Compound, Theory, Remark, Young's modulus [GPa]
amorphous Fe69La6P15Ta10 alloy, ML-r²SCAN, a learned potential made the glass; the modulus is about 15% above a fully relaxed glass's, 124